Surrogate-model predictions

We ran ML-r2SCAN+rVV10 on hexagonal Pt$_{2}$B(0001) on α-Ti$_{3}$SiC$_{2}$(0001) and found that its ideal work of separation (W$_{sep}$) is 6.07 J/m².
We ran ML-r2SCAN+rVV10 on cubic TaC(100) on cubic In$_{2}$O$_{3}$(100) (remark: this method failed a lab check: work of separation) and found that its ideal work of separation (W$_{sep}$) is 1.54 J/m².
When Fm-3m Co(100) on P213 CoSi(100) is calculated with ML-r2SCAN+rVV10, the ideal work of separation (W$_{sep}$) is 3.8 J/m².
When hexagonal Cd(0001) on hexagonal Ru(10$\bar{1}$0) is calculated with ML-r2SCAN+rVV10, the ideal work of separation (W$_{sep}$) is 2.82 J/m².
We ran ML-r2SCAN+rVV10 on I-42d CuBSe2(101) on F-43m ZnS(110) and found that its ideal work of separation (W$_{sep}$) is 0.5 J/m².
When rhombohedral SrSn$_{2}$As$_{2}$(0001) on triclinic CaGe$_{2}$O$_{5}$(10$\bar{1}$) is calculated with ML-r2SCAN+rVV10 (remark: this method failed a lab check: work of separation), the ideal work of separation (W$_{sep}$) is 0.69 J/m².
When rhombohedral CuGaO$_{2}$(01$\bar{1}$2) on tetragonal ZnGa$_{2}$Te$_{4}$(100) is calculated with ML-r2SCAN+rVV10, the ideal work of separation (W$_{sep}$) is 0.32 J/m².
When a Zr(0001) coating on ZnO(10$\bar{1}$0) is calculated with ML-r2SCAN+rVV10 (remark: this method failed a lab check: a work of adhesion's change between two substrates), the separation work is 2.81 J/m².